Compound & Symmetry & Functional & Energy of formation [eV per atom] \\
\hline
trigonal Ca-La-Sn-Pt compound Ca2La6Sn9Pt4 & P31m, No. 157 & ML-r²SCAN & -1.0 \\
K6Na2Ca4Te9Se3O48 & I4/mmm & ML-r²SCAN & -1.5 \\
orthorhombic Ca-In-Ga compound Ca3In2Ga3 & Cmcm, No. 63 & ML-r²SCAN & -0.6 \\
orthorhombic sodium magnesium fluoride NaMg2F5 & Cmcm, No. 63 & ML-r²SCAN & -3.6 \\
monoclinic hafnium tungsten oxide HfWO5 & C2/c, No. 15 & ML-HSE & -2.7 \\
MnTeSe4 & C2/m & ML-r2SCAN+rVV10 & -0.3 \\
rhombohedral Ba-Sc-Pt compound BaScPt4 & R-3m, No. 166 & ML-r²SCAN & -0.9 \\
orthorhombic CoFeO(AcO3) & Pnma, No. 62 & ML-r2SCAN+U & -2.3 \\
orthorhombic barium zinc oxide Ba3ZnO4 & Cmcm, No. 63 & ML-r²SCAN & -2.5 \\
TlYGeSe3 & P21/m & ML-r2SCAN+rVV10 & -1.1 \\
monoclinic gallium indium ruthenium phosphide Ga3InRu2P3 & P2, No. 3 & ML-r2SCAN+rVV10 & -0.4 \\
orthorhombic HI2Cl & I222, No. 23 & ML-r2SCAN+rVV10 & -0.2 \\
ThTe2Cl2 & C2/m & ML-r2SCAN+rVV10 & -1.7 \\
hexagonal titanium tungsten nitride TiW3N4 & P-6m2, No. 187 & ML-HSE & -0.7 \\
rhombohedral ruthenium rhodium oxide RuRh3O6 & R3m, No. 160 & ML-r²SCAN & -0.9 \\
rhombohedral K8Cr8Ge8S21O3 & R3, No. 146 & ML-r²SCAN & -1.1 \\
Te6IrPd13Pt8 & Cm & ML-r²SCAN & -0.1 \\
Cu2Mg10Zn13Te24 & Pm & ML-r²SCAN & -0.7 \\
monoclinic MnSiGePtS6 & C2/m, No. 12 & ML-r2SCAN+rVV10 & -0.6 \\
monoclinic chromium selenide CrSe3 & P21/m, No. 11 & ML-r2SCAN+rVV10 & -0.4 \\
C20H20F6NiO10 & P-1 & ML-r2SCAN+rVV10 & -0.7 \\
monoclinic chromium titanium carbide CrTi2C3 & C2/m, No. 12 & ML-r²SCAN & -0.6 \\
monoclinic potassium calcium hafnium selenide K2CaHfSe4 & P2/m, No. 10 & ML-r²SCAN & -1.8 \\
orthorhombic barium thallium sulfide BaTl2S4 & Fddd, No. 70 & ML-r2SCANh & -1.0 \\